# Properties predicted by machine learning for known or invented materials (not simulated directly)

tetragonal CuAlTi2 (I-42d, tetragonal) by ML-r2SCAN+rVV10, quasi-harmonic to first order => r²SCAN orientation-averaged coefficient of linear thermal expansion at 300 K 9.2 10⁻⁶/K